A fitted model's guesses (not calculations)

Crystal; Space group; System; Method; Remark; Result
Pt15Ru5InSc24Mg3; F-43m; -; ML-DFT (r2SCAN); -; Debye temp. (from avg. phonon frequency) 315 K
BaMoO4; C2/m; interstitial Mo; ML-r2SCAN with HSE06 band edges; further charges may be stable; (-1/0) acceptor level below the conduction band 0.75 eV
LiLuSe2; P4/mmm; -; ML-DFT (r2SCAN); -; predicted V(dE_g/dV) 3.29 eV
C8H30N4O24Fe2; P-1; -; ML-r2SCAN+rVV10 shifted to the HSE06 gap; -; optical absorption coefficient for vertical transitions at a wavelength of 589 nm 0.0 per μm
InMg4Mn; F-43m; -; ML-DFT (r2SCAN); -; interband part of Im ε(ω) at a photon energy of 1.5 eV 41.1
Bi3Ba6Sb; P2_1/c; -; ML-r2SCAN+rVV10 shifted to the HSE06 gap; -; Δn(λ → ∞) 0.092
SnZnLi2; F-43m; -; ML-DFT (r2SCAN); -; interband part of Im ε(ω) at a photon energy of 1 eV 4.83
ZnAg2Sr2; Pnnm; -; ML-DFT (r2SCAN); -; Poisson ratio 0.320